Task: estimate the ML model of the study of adsorption in HSE06+D4 (starting from r2SCAN's structures) result for the (021) surface of CaMo3O6 (Cmmm).
Answer: adsorption energy of H2O by HSE06+D4 -1.2 eV

Task: estimate the ML-r2SCAN+U result for MnMoO4 (I-4).
Answer: hole mass 8 m_e

Q: What does ML-r²SCAN give for amorphous tellurium yttrium oxynitride (Y/(Te+Y) = 0.28, N/(N+O) = 0.07) (remark: a learned potential made the glass)?
A: The static dielectric constant is 17.

Task: estimate the ML-HSE06 + SOC result for Cd0.5625Zn0.4375Se/InP on a (110) InP substrate (remark: this method failed a lab check).
Answer: electron barrier from the first layer into the second 0.1 eV

Task: estimate the ML-r²SCAN result for the Cu–Y antisite pair in Y2CuO4 (Cmce, #64) (charge: 0).
Answer: energy to exchange two nearby atoms 2.4 eV

Q: What does ML-r2SCAN+rVV10 with HSE06 band edges give for Fm-3m SrF2(110) on P42/ncm AuBr(001)?
A: The valence offset (film less substrate) is -3.1 eV.

Task: estimate the ML-r2SCAN+rVV10 result for the Ti2N(110)–Pd(001) interface (remark: this method failed a lab check).
Answer: work of separation 4.5 J/m²

Task: estimate the ML model of a dielectric-dependent hybrid + SOC result for β-AlGaO3/β-Ga2O3 on a (−201) β-Al0.25Ga1.75O3 substrate (remark: this method failed a lab check).
Answer: hole barrier from the first layer into the second -0.2 eV

Task: estimate the ML-r2SCAN+rVV10 result for single-layer WS2/Sb(01-12).
Answer: unrelaxed work of separation 0.3 J/m²

Q: What does ML-r2SCAN+U give for MoWO6 (Fm-3m)?
A: The bulk modulus is 220 GPa.

Task: estimate the ML-r²SCAN result for the (11-20) surface of FePdCuGe2 (P3m1).
Answer: surface energy 1.0 J/m2

Task: estimate the ML-r²SCAN result for La6B6Ir10Rh5 (R-3m).
Answer: predicted band gap 0.0 eV

Q: What does ML-r²SCAN give for the Au–Sn antisite pair in Sr2Hf2SnGe4Au22 (P4_2/mnm, #136) (charge: 0)?
A: The energy to exchange two nearby atoms is 0.2 eV.

Task: estimate the ML-r²SCAN result for Y6GeAs5 (C2/m, #12).
Answer: phonon-limited resistivity at 300 K 35 μΩ cm

Q: What does ML-r²SCAN give for Ca3AgCu (Cmcm, #63)?
A: The bulk modulus is 31 GPa.

Q: What does ML-r2SCAN+rVV10 give for Ca3Te2S (Immm, #71) (remark: without LO-TO splitting)?
A: The highest zone-center phonon frequency is 241 cm-1.